a-Te<sub>67</sub>Si<sub>24</sub>Sb<sub>9</sub> was studied in ML-r2SCAN+D3 (remark: a learned potential made the glass), where its estimated band gap E<sub>g</sub> excluding band-tail states equals 1.3 eV.

Within ML-r2SCAN, Ca2Cu4MoO9 (I41/amd) is found to have an orientation-averaged linear expansion coefficient α(300 K) of 10 10⁻⁶/K.

Within an ML model of a learned potential, a-Si<sub>0.77</sub>Mg<sub>0.23</sub>O<sub>0.88</sub>N<sub>0.59</sub> is found to have a density (d) of 2.7 g/cc.

Within ML-HSE06+SOC, the In<sub>0.4375</sub>Ga<sub>0.5625</sub>As<sub>0.375</sub>Sb<sub>0.625</sub>/In<sub>0.1875</sub>Al<sub>0.8125</sub>As<sub>0.5625</sub>Sb<sub>0.4375</sub> interface on GaAs<sub>0.625</sub>Sb<sub>0.375</sub>(110) (remark: this method failed a lab check) is found to have an E<sub>v</sub>(In<sub>0.4375</sub>Ga<sub>0.5625</sub>As<sub>0.375</sub>Sb<sub>0.625</sub>) - E<sub>v</sub>(In<sub>0.1875</sub>Al<sub>0.8125</sub>As<sub>0.5625</sub>Sb<sub>0.4375</sub>) of 0.7 eV.

the KC<sub>2</sub>H<sub>3</sub>O<sub>3</sub> homobilayer was studied in ML-r2SCAN+rVV10 (remark: this method failed a lab check), where its W<sub>sep</sub> equals 0.22 J m-2.

Ta<sub>4</sub>TiMnAl<sub>7</sub>Ir<sub>5</sub> (I222) was studied in ML-r2SCAN, where its modulus of rigidity equals 101 GPa.

Within ML-PBEsol, TaMo<sub>2</sub>N<sub>2</sub> (P-3m1) is found to have a ΔE<sub>f</sub> of -0.7 eV atom⁻¹.

A (001) slab of NiFeO(SiO<sub>4</sub>) (Pnma) (from the bulk band edges) was studied in ML-r2SCAN+U, where its ionization potential (IP) equals 7.0 eV.

Within ML-r2SCAN with HSE06 band edges, the N<sub>Se</sub> defect in ordered Mg<sub>0.125</sub>Zn<sub>0.875</sub>Se (F-43m) (in the growth regime where the defect forms most readily) (remark: further charges may be stable) is found to have a formation energy with the Fermi level at midgap of 1.6 eV.

the AlGaSb (Al fraction 0.0625)/InAsP (P fraction 0.5) interface on InAs(110) was studied in ML-HSE06+SOC (remark: this method failed a lab check), where its E<sub>v</sub>(Al<sub>0.0625</sub>Ga<sub>0.9375</sub>Sb) - E<sub>v</sub>(InAs<sub>0.5</sub>P<sub>0.5</sub>) equals 0.8 eV.

Within ML-r2SCAN+rVV10 with HSE06 band edges, a ScPd<sub>3</sub>(100)/cubic GeTe(110) stack (remark: this method failed a lab check) is found to have a barrier height Φ<sub>Bn</sub> of 0.4 eV.

Within ML-r2SCAN, a (100) slab of Y<sub>4</sub>Fe<sub>4</sub>Al (C2/m) is found to have a surface energy per unit area of 1.2 J m-2.

Within ML-r2SCAN, CaRhAl<sub>4</sub>Si<sub>2</sub> (P4/mmm) is found to have a modulus of rigidity of 55 GPa.

The neutral V<sub>Sb</sub> defect in NdGa<sub>4</sub>Sb<sub>5</sub> (R3m) (Sb-rich conditions) was studied in ML-r2SCAN+rVV10, where its formation enthalpy equals 1.7 eV.

Within ML-r2SCAN, SrCaBN<sub>2</sub>I (R3m) (absolute temperature 300 K) is found to have a lattice contribution to thermal conductivity in the isotopically pure limit of 4 W/m-K.

Within ML-r2SCAN, Rb<sub>4</sub>FeCrO<sub>8</sub> (P2<sub>1</sub>/m) (remark: without LO-TO splitting) is found to have a highest optical phonon frequency at Γ of 952 cm-1.

Within ML-r2SCAN, Mg<sub>9</sub>Ti<sub>23</sub>C<sub>8</sub> (Amm2) is found to have a modulus of rigidity of 56 GPa.

Within ML-HSE06+SOC, the MgS/Si interface on GaAs(110) (remark: this method failed a lab check) is found to have an E<sub>v</sub>(MgS) - E<sub>v</sub>(Si) of -2.3 eV.

Within ML-r2SCAN, tetragonal CeCu2P2 (P4/nmm, #129) is found to have a modulus of rigidity of 53 GPa.

Ba2GeSi3 (Pnma) was studied in ML-r2SCAN, where its modulus of rigidity equals 25 GPa.

Within ML-r2SCAN, Ce<sub>2</sub>C<sub>2</sub>Cl (C2/c) is found to have a B<sub>0</sub> of 55 GPa.

the β-Al<sub>0.75</sub>In<sub>0.5</sub>Ga<sub>0.75</sub>O<sub>3</sub>/β-(In<sub>0.25</sub>Ga<sub>0.75</sub>)<sub>2</sub>O<sub>3</sub> interface on β-Al<sub>0.5</sub>In<sub>0.25</sub>Ga<sub>1.25</sub>O<sub>3</sub>(010) was studied in an ML model of a dielectric-dependent hybrid+SOC (remark: this method failed a lab check), where its E<sub>v</sub>(β-Al<sub>0.75</sub>In<sub>0.5</sub>Ga<sub>0.75</sub>O<sub>3</sub>) - E<sub>v</sub>(β-In<sub>0.5</sub>Ga<sub>1.5</sub>O<sub>3</sub>) equals 0.0 eV.

SrBi<sub>2</sub>As<sub>2</sub> (P-3) was studied in ML-HSE06, where its estimated VBM–CBM gap equals 0.0 eV.

Within ML-r2SCAN, ScZn3H6 (R-3m) is found to have an estimated VBM–CBM gap of 0.0 eV.